Surrogate-model predictions

Task: estimate the estimated r²SCAN+rVV10 result for I4/mmm WSi2(001) on Pm-3m KZnF3(100) (remark: this method failed a lab check: work of separation).
Answer: separation work 1.2 J m⁻²

Q: What does estimated r²SCAN+rVV10 give for aluminum antimonide (100) [F-43m] covered by thorium monoselenide (100) [Fm-3m] (remark: this method failed a lab check: work of separation)?
A: The separation work is 1.27 J m⁻².